tetragonal MgCaSi2P4 (space group I-4) by ML-G0W0 with spin-orbit coupling -> predicted energy gap 2.11 eV
B7AsO12 (space group C2221), As vacancy, in the growth that favours it most by ML-r²SCAN with HSE06 band edges (remark: further charges may be stable) -> formation energy (EF = Eg/2) 2.49 eV